# Estimates from a network trained on simulations (not simulated directly)

With ML-r2SCAN+rVV10 with HSE06 band edges, we obtain for BaPdS2(110) [Cmcm] covered by Sr2TiO4(001) [I4/mmm] a valence offset (film less substrate) of -1.37 eV.
Calculations on I-42d ZnSnAs2(110) on Fd-3m Y2Ti2O7(110) with ML-r2SCAN+rVV10 with HSE06 band edges yield a valence offset (film less substrate) of 3.20 eV.